ML-r²SCAN+rVV10 gives cubic Ca3BiN(110) grown on orthorhombic ScAlN2(100) [wurtzite (11-20)] (remark: this method failed a lab check) a work of separation of 1.2 J m-2. ML-r²SCAN+rVV10 gives cubic lithium bromide (100) grown on tetragonal magnesium silicon arsenide (101) (remark: this method failed a lab check) a work of separation of 0.3 J m-2. ML-r²SCAN+rVV10 gives cubic SrN2O6(100) grown on monoclinic scandium tantalate (010) (remark: this method failed a lab check) a work of separation of 0.5 J m-2. ML-r²SCAN+rVV10 predicts that high-temperature hexagonal barium aluminate (0001) grown on trigonal Ge2As2Te5(0001) (remark: this method failed a lab check) has a work of separation of 0.4 J m-2. ML-r²SCAN+rVV10 gives I-4 Ni3P(101) on Fm-3m NiSi2(111) (remark: this method failed a lab check) a work of separation of 3.2 J m-2. ML-r²SCAN+rVV10 predicts that monoclinic niobium diarsenide (10-1) grown on tetragonal molybdenum disilicide (101) (remark: this method failed a lab check) has a work of separation of 1.8 J m-2. ML-r²SCAN+rVV10 gives orthorhombic barium zinc fluoride (010) grown on tin selenide (100) (Pnma) (remark: this method failed a lab check) a work of separation of 0.3 J m-2. ML-r²SCAN+rVV10 gives silica(001) (P41212) grown on tetragonal Ba4As2O(001) (remark: this method failed a lab check) a work of separation of 1.9 J m-2.